Calculated results with some random noise added

Within approximate HSE06, substitutional In on the Hf sublattice paired with Sc on the Hf site in m-HfO2 is found to have a charge transition level (0/-1) below the conduction band minimum of 5.2 eV.